Machine-learning estimates for materials that may not exist (not first-principles results)

Task: estimate the ML-r2SCAN shifted to the HSE06 gap result for NaUTaO6 (Pnma).
Answer: predicted absorption onset relative to the band gap 0.246 eV

Task: estimate the ML-DFT (r2SCAN) result for Ti3MoGe2 (Cmmm).
Answer: Pugh's ratio B/G 2.35